# Estimates from a network trained on simulations for real and hypothetical materials (not calculations)

ML-r²SCAN run on potassium superoxide (Pnma) finished: ΔE_f = -0.9 eV/atom
ML-r2SCAN+rVV10 run on K₂Ca₂BiSb (P4mm), temperature: 300 finished: isotope-pure κ_ph at T = 300 K, averaged over directions (BTE, r2SCAN) = 1.5 W/(m·K)
ML-r²SCAN run on amorphous Fe52La48 oxide (remark: a learned potential made the glass) finished: static dielectric constant = 20
ML-r2SCAN+U run on Ca3MnO4 (Pmmm) finished: hole effective mass = 5 m_e
ML-r²SCAN run on Ca7PdPt24O48 (Cmmm) finished: electron effective mass = 3 m_e
ML-r²SCAN run on Zn₃In₂Te₆ (C2) finished: compression modulus = 34 GPa
ML-HSE06 run on BaYCuO3 (P21/c), (010) surface, from the bulk band edges finished: ionization energy = 4.1 eV
ML-r2SCAN+rVV10 with HSE06 band edges run on P-62m Pd₂Si(11-21) contact to P6₃mc ZnO(10-10) (remark: this method failed a lab check) finished: n-SBH = 0.1 eV
ML-r2SCAN+U+rVV10 run on NbBr₂ (P-3m1), at 300 K finished: isotopically pure lattice thermal conductivity = 8 W/(m·K)
ML-r²SCAN run on Li5PrMo4O16 (I41/a) finished: electron effective mass = 8 m_e
ML-r2SCAN+rVV10 run on amorphous H46B54 at 2.504 g/cm³ (remark: a learned potential made the glass) finished: tensile modulus = 390 GPa
ML-DD-r2SCANH with spin-orbit coupling run on SnGeS (R-3m) finished: predicted energy gap = 0.4 eV
ML-DD-RSH-CAM run on germanium diselenide (Fdd2), F atom occupying a Se lattice site (remark: further charges may be stable) finished: charge-state transition level (0/−) referenced to the VBM = 1.9 eV
ML-PBEsol run on ScCu₂Sn₂ (001) surface (I4/mmm) finished: work function Φ = 4.2 eV
ML-r2SCAN+rVV10 with HSE06 band edges run on P2₁/m HfTe₃(001) contact to R-3m ScAlCO(01-12), fit 2 (remark: this method failed a lab check) finished: n-SBH = 1.0 eV
ML-r²SCAN run on Pt₂Sn₃ contact on β-Ga₂O₃(100) finished: specific interface energy γ_i = 1.3 J m-2